Values estimated by a neural network:

Formula & Symmetry & System & Theory & Remark & Result \\
\hline
ordered Mg$_{0.25}$Zn$_{0.75}$O & Cm & interstitial I atom & an ML model of the study of a defect (r²SCAN, against HSE06's band edges) & further charges may be stable & defect's formation energy in mid-gap, under the growth that favours it 5.67 eV \\
Li$_{2}$TaInTcAs & F$\bar{4}$3m & - & ML-HSE06 hybrid DFT & - & predicted band gap 0.58 eV \\
Nd4Re6Se3O22 & I23 & - & ML-r²SCAN+rVV10 & - & shear modulus 46.6 GPa \\
Ca$_{2}$P$_{2}$RuO$_{9}$ & P$\bar{1}$ & - & ML-r2SCAN meta-GGA & - & mean linear thermal expansion at 300 K 8.3 ppm/K \\
La$_{2}$FeAl$_{6}$ & Fm$\bar{3}$m & - & ML-r2SCAN meta-GGA & - & predicted band gap 0.00 eV \\
ZnP$_{2}$ & Pna2$_{1}$ & one zinc and one phosphorus atom with their lattice sites swapped, charge: 0 & ML-r2SCAN meta-GGA & - & energy to exchange two nearby atoms 3.01 eV \\
a-(Ga$_{2}$O$_{3}$)$_{0.483}$(Y$_{2}$O$_{3}$)$_{0.212}$(ZrO$_{2}$)$_{0.305}$ & - & - & an ML model of a learned potential & - & density 4.70 g/cm³ \\
RhBO$_{3}$ & R$\bar{3}$c & - & ML-r2SCAN meta-GGA & - & electronic permittivity by r2SCAN 6.70 \\
ML WS$_{2}$ contacted by NiSi$_{2}$(110) & - & - & ML-r²SCAN+rVV10 & - & unrelaxed work of separation 0.36 J/m² \\
Sc3WMo2B4 & Amm2 & (011) surface & ML-r2SCAN meta-GGA & - & surface energy 2.46 J/m2 \\
amorphous SiO2/HfO2 with an oxide layer of 75% Ge and 25% Tl & - & - & ML-r2SCAN meta-GGA & a learned potential made the glass; this method failed a lab check; the HfO2 is largely crystalline & threshold shift -0.508 V \\
amorphous W54Si46 & - & - & ML-r2SCAN meta-GGA & a learned potential made the glass; the modulus is about 15% above a fully relaxed glass's & Young's modulus 220 GPa \\
Sr$_{0.5}$Pb$_{0.5}$Hf$_{0.75}$Sn$_{0.25}$O$_{3}$/CaSnO$_{3}$ heterojunction on Sr$_{0.5}$Pb$_{0.5}$Zr$_{0.5}$Sn$_{0.5}$O$_{3}$(001) & - & - & an ML model of a dielectric-dependent hybrid + SOC & this method failed a lab check & electron barrier from the first layer into the second -1.29 eV \\
Al$_{3}$Sn$_{2}$(110) & P4/mbm & - & an ML model of the study of adsorption in HSE06+D4 (starting from r²SCAN's structures) & - & adsorption energy of H by HSE06+D4 -0.26 eV \\
SrZr$_{0.25}$Sn$_{0.75}$O$_{3}$/NaTaO$_{3}$ heterojunction on K$_{0.5}$Na$_{0.5}$Ta$_{0.25}$Nb$_{0.75}$O$_{3}$(001) & - & - & an ML model of a dielectric-dependent hybrid + SOC & this method failed a lab check & electron barrier from the first layer into the second -1.07 eV \\
Cu$_{2}$P$_{2}$O$_{7}$(010) & Cmcm & from the bulk band edges & ML-r2SCAN meta-GGA & - & ionization energy 7.73 eV \\
FeCrO$_{2}$(OH)$_{2}$ & R3m & - & ML-r2SCAN meta-GGA & without LO-TO splitting & top optical phonon 2862 cm-1 \\
a-Si$_{68}$N$_{32}$ (density 2.225 g/cm³) & - & - & ML-r²SCAN+rVV10 & a learned potential made the glass & formation energy -0.36 eV/atom \\
NaNi$_{3}$P$_{4}$Pt$_{3}$ & P$\bar{6}$m2 & - & ML-r2SCAN meta-GGA & - & predicted band gap 0.00 eV \\
HfSc$_{2}$N(102) & I$\bar{4}$2m & - & an ML model of the study of adsorption in HSE06+D4 (starting from r²SCAN's structures) & - & adsorption energy of N by HSE06+D4 -3.78 eV \\
Y$_{3}$In$_{5}$ & Cmmm & - & ML-r2SCAN meta-GGA & - & predicted band gap 0.00 eV \\
amorphous Si9Sb81S10 & - & - & ML-r²SCAN+rVV10 & a learned potential made the glass & Young's modulus 30.7 GPa \\
La$_{3}$Y$_{2}$Fe$_{5}$PbC$_{5}$(10$\bar{1}$2) & P3m1 & - & ML-RPBE & - & adsorption energy of O by RPBE -2.32 eV \\
Al$_{4}$C$_{2}$SeS & P2$_{1}$ & - & ML-r²SCAN+rVV10 & - & energy of formation -0.66 eV/atom \\
K$_{8}$Li$_{8}$Pb$_{7}$AlF$_{48}$ & P312 & - & ML-r2SCAN meta-GGA & without LO-TO splitting & top optical phonon 578 cm-1 \\
C2/m NbSb2(20-1) on Pbam Ca2SnO4(010) & - & - & ML-r²SCAN+rVV10 with HSE06 band edges & this method failed a lab check & electron barrier 0.95 eV \\
B4ReSm & #55 & - & ML-r2SCAN meta-GGA & - & energy of formation -0.61 eV/atom \\
KY(CN$_{2}$)$_{2}$(011) & Pbcn & - & ML-r2SCAN meta-GGA & - & ionization energy 5.10 eV \\
Ho$_{2}$Re$_{2}$C$_{3}$(001) & C2/m & - & ML-r2SCAN meta-GGA & - & surface energy 1.88 J/m2 \\
Sc$_{2}$PtCu(100) & P4/mmm & - & ML-r2SCAN meta-GGA & - & work function 3.84 eV \\
Fm-3m ThSe(100) on R-3m Bi2Te3(0001) & - & - & ML-r²SCAN+rVV10 with HSE06 band edges & this method failed a lab check & electron barrier -0.95 eV \\
Sc$_{2}$Cu$_{12}$SiPt & Pmm2 & neutral Pt monovacancy, Pt-rich & ML-r2SCAN meta-GGA & - & defect formation energy 2.29 eV \\